Estimates from a network trained on simulations for real and hypothetical materials (not first-principles results).

ML-r2SCAN+U and HSE06 run on BeMnSi2O6 (space group C2/c) finished: strongest infrared line = 919 cm-1